# Estimates from a network trained on simulations for materials that may not exist

Task: estimate the ML-DFT-HSE06 result for La6Ti4CdCoO20 [R-3].
Answer: estimated least direct gap 3.0 eV

Q: What does ML-r2SCAN+U give for Sc2HfBO6 [R3]?
A: The estimated least direct gap is 1.4 eV.

Q: What does ML-r2SCANh give for Pr2Hf2O7 [Fd-3m] (remark: 4f levels left out)?
A: The estimated least direct gap is 5.4 eV.

Q: What does ML-DFT-r2SCAN give for Ca3Y2Ti2O10 [Pmc21]?
A: The estimated least direct gap is 3.3 eV.

Q: What does ML-DFT-HSE06 give for RbSbF4 [Pbam]?
A: The estimated least direct gap is 6.0 eV.

Task: estimate the ML-r2SCAN+U result for Mn15Cr2Sb6O35 [P21/c].
Answer: estimated least direct gap 1.2 eV

Task: estimate the ML-DFT-HSE06 result for LaSiO [R-3m].
Answer: estimated least direct gap 1.2 eV

Q: What does ML-DFT-HSE06 give for K2CaBr3F [Immm]?
A: The estimated least direct gap is 5.8 eV.

Task: estimate the ML-DFT-HSE06 result for YScO3 [Ibca].
Answer: estimated least direct gap 5.6 eV

Task: estimate the ML-r2SCAN+U result for Ce2Ge2O7 [P21/c].
Answer: estimated least direct gap 1.5 eV

Q: What does ML-r2SCAN+rVV10 give for K2ZnS2 [Pbcm]?
A: The estimated least direct gap is 3.0 eV.

Task: estimate the ML-DFT-r2SCAN result for In2CrN4 [Pmma].
Answer: estimated least direct gap 1.1 eV